Within ML-r2SCAN+rVV10 with HSE06 band edges, P-3m1 Ag2F(10-10) on P42/nmc ZrO2(001), fit 2 (remark: this method failed a lab check) is found to have an electron barrier of 2.4 eV.

cubic ScPt(111) on hexagonal CdSe(10-10) was studied in ML-r2SCAN+rVV10 with HSE06 band edges (remark: this method failed a lab check), where its electron barrier equals -0.1 eV.

tetragonal In(101) on trigonal Sm2O2S(0001) was studied in ML-r2SCAN+rVV10 with HSE06 band edges (remark: this method failed a lab check; 4f levels left out), where its electron barrier equals 1.2 eV.

tetragonal NbPd3(001) on trigonal GaPO4(0001) was studied in ML-r2SCAN+rVV10 with HSE06 band edges (remark: this method failed a lab check), where its electron barrier equals 1.9 eV.